# A fitted model's guesses for real and hypothetical materials (not first-principles results)

| Crystal | Theory | Remark | Formation energy [eV/atom] |
|---|---|---|---|
| amorphous Ta73Lu23Zr4 oxide | ML-r2SCAN+rVV10 | a learned potential made the glass | -3.22 |
| glassy germanium-antimony-selenium-sulfur (13 at.% Ge, 12 at.% Sb, 27 at.% Se and 48 at.% S) | ML-r2SCAN+rVV10 | a learned potential made the glass | -0.13 |